Calculated results with some random noise added

approximate HSE06 gives a nearest-neighbor S$_\text{O}$–Li$_\text{i}$ pair in α-quartz silicon dioxide (remark: the host may rearrange around S_O–Li_i(0)) an E$_b$ (neutral pair from neutral constituents, positive if bound) of 0.37 eV.

approximate HSE06 predicts that a nearest-neighbor F$_\text{O}$–Ti$_\text{Hf}$ pair in ferroelectric orthorhombic hafnium dioxide has an E$_b$ (F$_\text{O}$[1+] + Ti$_\text{Hf}$[1−] -> (F$_\text{O}$-Ti$_\text{Hf}$)[0], positive if bound) of 0.12 eV.

approximate HSE06 gives N on O's site next to N on O's site in rutile SnO2 in P42/mnm an E$_b$ (N$_\text{O}$[1−] + N$_\text{O}$[0] -> (N$_\text{O}$-N$_\text{O}$)[1−], positive if bound) of 0.27 eV.

approximate HSE06 gives a nearest-neighbor H$_\text{i}$–N$_\text{i}$ pair in gallium(III) nitride (GaN) an E$_b$ (neutral pair from neutral constituents, positive if bound) of 2.99 eV.